Calculated results with some random noise added

{"compound": "m-hafnium oxide", "system": "In-In pair (In_Hf–In_Hf)", "method": "approximate DFT-HSE06", "binding energy (positive if they attract) (In_Hf(0) + In_Hf(0) → In_Hf–In_Hf(0)) [eV]": 1.11}